Estimates, from a fitted model

For each compound: ML-estimated Debye temperature θ_D [K]; ML-estimated incompressibility [GPa]; ML-estimated volume per atom [Å³/atom]
Sr2Cu0.99Fe0.01O3, 439 110 14.49
TiFe2Ge, 569 200 12.18
Lu0.9Sc0.1MnSi, 344 110 17.54
Nb0.6Hf0.4 (Im-3m), 184 130 19.66
Er(GaRh)2 (P4/nmm), 242 130 17.33
BrC, 168 12 21.3
CuRh2Se3.9Te0.1, 196 100 19.24
KZrSe, 242 43 27.1
Ca2CdO3, 495 120 13.53
LaBi2Ru, 181 76 26.2
Ca2RbAlSi2 (Pnma), 328 37 27.5
LaSr0.6Ba0.4NiO4, 374 130 13.51
LaPdGe3 (I4mm), 283 90 20.0
MgSi0.85Sn0.15O3, 731 140 10.37
VZrCuN, 451 190 12.66
MgGeHo0.5Dy0.5, 329 71 21.9
LaH4Al6ClO2, 419 58 14.37
TaGePt, 253 210 15.66
Mn2.15Ir4.7Co0.3Si2, 304 250 13.56
YbV2, 210 80 18.85
InPdSe, 204 79 20.3
SbP, 253 42 23.9
Ba2ZnTe0.3W0.7O6, 346 130 13.59
Gd3CeP3, 265 80 24.2